Estimates from a network trained on simulations for possibly hypothetical materials (not simulated directly)

Crystal	Space group	System	Theory	IP [eV]
LuSbO$_4$	C2/c	(010)-oriented surface	ML-DFT-r2SCAN	8.1
Sr$_3$Mg$_2$Y$_2$As$_2$O$_5$	I4/mmm	(101)-oriented surface	ML-DFT-r2SCAN	2.9
Al$_3$Si$_2$Se$_6$	P-31c	(0001)-oriented surface	ML-DFT-r2SCAN	5.6
Bi2S3	P-3c1	(0001) surface	ML-r²SCAN+D4	6.6
Ba$_{15}$Sr$_2$P$_6$Pd$_3$O$_{35}$	P1	(001)-oriented surface	ML-DFT-r2SCAN	2.9
LiNb$_2$Cl$_6$	P-31m	(0001)-oriented surface	ML-r²SCAN+rVV10	5.1
Ni$_5$HfO$_4$(BO$_3$)$_2$	Pmc2$_1$	(120)-oriented surface	ML-r²SCAN+U	4.7
Ni$_3$Ta$_2$O$_8$	Cmce	(130)-oriented surface	ML-r²SCAN+rVV10	6.5
Li2EuP2O7	P-421m	(001) surface	ML-r²SCAN+U	2.4
C$_4$H$_6$NiO$_6$	P2$_1$/c	(010)-oriented surface	ML-r²SCAN+U+rVV10	6.3
InAl3N4	Pmn21	(010) surface	ML-DFT-r2SCAN	5.5
Bi$_3$SbS$_6$	R-3m	(01-18)-oriented surface	ML-r²SCAN+rVV10	5.3